Properties predicted by machine learning for materials that may not exist (not simulated directly).

an ML model of a dielectric-dependent hybrid+SOC predicts that the β-Ga2O3/β-(Al0.625Ga0.375)2O3 heterojunction on β-Al0.5In0.25Ga1.25O3(−201) (remark: this method failed a lab check) has a hole barrier from the first layer into the second of 0.26 eV.

an ML model of a dielectric-dependent hybrid+SOC gives LaGaO3/CaSnO3 on NdScO3(001) (remark: this method failed a lab check) a hole barrier from the first layer into the second of 0.72 eV.

an ML model of a dielectric-dependent hybrid+SOC predicts that β-Al0.75Ga1.25O3/β-Al0.75In0.25GaO3 on β-Al0.5Ga1.5O3(−201) (remark: this method failed a lab check) has a hole barrier from the first layer into the second of -0.21 eV.

an ML model of a dielectric-dependent hybrid+SOC gives the β-Al0.25In0.5Ga1.25O3/β-(Al0.75Ga0.25)2O3 heterojunction on β-Al0.5In0.25Ga1.25O3(010) (remark: this method failed a lab check) a hole barrier from the first layer into the second of 0.29 eV.

an ML model of a dielectric-dependent hybrid+SOC predicts that the LaIn0.5Y0.5O3/lanthanum scandate heterojunction on K0.5Na0.5TaO3(001) (remark: this method failed a lab check) has a hole barrier from the first layer into the second of -0.02 eV.

an ML model of a dielectric-dependent hybrid+SOC gives the potassium tantalate/sodium tantalate heterojunction on La0.5Bi0.5In0.5Y0.5O3(001) (remark: this method failed a lab check) a hole barrier from the first layer into the second of 0.04 eV.

an ML model of a dielectric-dependent hybrid+SOC gives the Ba0.5Ca0.5Zr0.25Sn0.75O3/PbZr0.5Sn0.5O3 heterojunction on KTa0.25Sb0.75O3(001) (remark: this method failed a lab check) a hole barrier from the first layer into the second of -1.32 eV.

an ML model of a dielectric-dependent hybrid+SOC predicts that β-Al1.25In0.5Ga0.25O3/β-Al0.5In0.25Ga1.25O3 on β-Al0.75Ga1.25O3(−201) (remark: this method failed a lab check) has a hole barrier from the first layer into the second of -0.03 eV.

an ML model of a dielectric-dependent hybrid+SOC predicts that SrZrO3/PbSnO3 on Ba0.5Pb0.5SnO3(001) (remark: this method failed a lab check) has a hole barrier from the first layer into the second of -0.98 eV.

an ML model of a dielectric-dependent hybrid+SOC predicts that the β-(In0.25Ga0.75)2O3/β-Al0.5In0.5GaO3 heterojunction on β-In0.25Ga1.75O3(−201) (remark: this method failed a lab check) has a hole barrier from the first layer into the second of -0.09 eV.

an ML model of a dielectric-dependent hybrid+SOC gives the SrSn0.75Ti0.25O3/KTa0.5Nb0.5O3 heterojunction on SrGeS3(001) (remark: this method failed a lab check) a hole barrier from the first layer into the second of -0.20 eV.

an ML model of a dielectric-dependent hybrid+SOC gives the LaAl0.25In0.75O3/lanthanum scandate heterojunction on SrTiO3(001) (remark: this method failed a lab check) a hole barrier from the first layer into the second of 0.22 eV.